ML-r2SCAN meta-GGA predicts that Ba2Pb(OH)6 in C2/c, no. 15 has an average electron effective mass of 1.09 m₀.

ML-r²SCAN+rVV10 gives Sr3Sn2O7 in I4/mmm, no. 139 an average electron effective mass of 0.36 m₀.

ML-r²SCAN+U predicts that Hg3F8·2H2O in P-1, no. 2 has an average electron effective mass of 0.57 m₀.

ML-r2SCAN meta-GGA gives HgGaInS4 in I-4, no. 82 an average electron effective mass of 0.208 m₀.